Estimated by a model fitted to DFT

At the ML-predicted r2SCAN+rVV10 level, I4/mmm XeF2(101) on P-43m Cu3VSe4(100) shows an ideal work of separation of 0.49 J/m².
At the ML-predicted r2SCAN+rVV10 level, P4/mbm RbAlF4(100) on Immm Li2PdO2(011) shows an ideal work of separation of 0.56 J/m².
According to ML-predicted r2SCAN+rVV10, P-3m1 TiTe2(0001) on R-3 CrBr3(0001) (remark: this method failed a lab check: work of separation) has an ideal work of separation of 0.28 J/m².
At the ML-predicted r2SCAN+rVV10 level, distrontium germanide (001) on a SrCaSn(001) substrate shows an ideal work of separation of 1.36 J/m².
At the ML-predicted r2SCAN+rVV10 level, Ta₂GaC(0001) on a tantalum digermanide (0001) substrate shows an ideal work of separation of 4.62 J/m².
At the ML-predicted r2SCAN+rVV10 level, Pm-3n Nb3Ge(110) on P63/mmc Pt2B(0001) shows an ideal work of separation of 4.55 J/m².
According to ML-predicted r2SCAN+rVV10, C2/m Ni3Sn4(001) on R-3m HgIn(11-20) has an ideal work of separation of 1.46 J/m².
At the ML-predicted r2SCAN+rVV10 level, vanadium dihydride (110) on a Sb₂Te₂Se(0001) substrate (remark: this method failed a lab check: work of separation) shows an ideal work of separation of 0.72 J/m².
According to ML-predicted r2SCAN+rVV10, Co₂FeAl(110) on a lanthanum bismuthide (100) substrate has an ideal work of separation of 1.85 J/m².
At the ML-predicted r2SCAN+rVV10 level, lanthanum antimonide (100) on a TaMoN(001) substrate shows an ideal work of separation of 1.16 J/m².
At the ML-predicted r2SCAN+rVV10 level, diniobium carbide (01−11) (anti-CdI2 structure) with an yttrium(0001) overlayer (remark: this method has passed no lab check, and failed one on pairs that react) shows an ideal work of separation of 2.97 J/m².
According to ML-predicted r2SCAN+rVV10, tantalum disilicide (0001) (C40 structure) with a sodium(110) overlayer (remark: this method has passed no lab check, and failed one on pairs that react) has an ideal work of separation of 1.23 J/m².